Estimates from a network trained on simulations for real and hypothetical materials:

| Formula | Symmetry | Case | Theory | Remark | Result |
|---|---|---|---|---|---|
| RhBiSb (100) surface | #14 | - | an ML model of the study of adsorption in HSE06+D4 (starting from r²SCAN's structures) | - | adsorption energy of CO by HSE06+D4 -1.66 eV |
| a-Co₀.₅₈Ni₀.₁₆Hf₀.₁₅Zr₀.₁₁ | - | - | ML-r2SCAN meta-GGA | a learned potential made the glass; the modulus is about 15% above a fully relaxed glass's | Young's modulus 130 GPa |
| gallium orthovanadate (GaVO₄) | #63 | - | ML-r2SCAN meta-GGA | - | static permittivity 10.2 |
| Zr3Ge2O10 | I41/a | neutral O vacancy, O-rich | ML-HSE06 hybrid DFT | - | defect formation energy 4.03 eV |
| Cs₂TeBr₆(100) grown on ZnO(112̄0), lattice match 3 | - | - | ML-r²SCAN+rVV10 with HSE06 band edges | - | valence offset (film less substrate) 0.19 eV |
| Sr₄Sn₆O₁₂S (110) surface | #217 | - | ML-r2SCAN meta-GGA | - | surface energy 0.67 J/m² |
| LaRh₂Al₂ | #129 | - | ML-r2SCAN meta-GGA | - | estimated band gap 0.00 eV |
| Ta₃Hf(PO₄)₆ | #1 | - | ML-r²SCAN+U | - | mean electron mass 5.6 electron masses |
| CaSi₃/a-Al₂O₃ interface | - | - | ML-r2SCAN meta-GGA | a learned potential made the glass; this method failed a lab check | effective work function 3.41 eV |
| NbSb₃ | #194 | - | ML-r2SCAN meta-GGA | - | bulk modulus 80 GPa |
| FeIr₄CuIn₂ | #160 | Cu–Fe antisite pair, charge: 0 | ML-r2SCAN meta-GGA | - | energy to exchange two nearby atoms -0.28 eV |
| Mg₈PoTeP₄ | #91 | neutral Mg monovacancy (VMg), Mg-rich | ML-r²SCAN+rVV10 | - | defect formation energy 3.19 eV |